# Values estimated by a neural network for real and hypothetical materials

ML-DFT (r2SCAN) run on Sr2LaCu4Pt2O10 [P3m1] finished: modulus of rigidity (G) = 35.1 GPa
ML-r2SCAN+rVV10 run on Sr2Ca3I10 [I-4] finished: modulus of rigidity (G) = 9.6 GPa
ML-DFT (r2SCAN) run on CaMgCuGe2 [Cm] finished: modulus of rigidity (G) = 42.7 GPa
ML-r2SCAN+U run on Li6Mn4SI12 [I-43m] finished: modulus of rigidity (G) = 5.8 GPa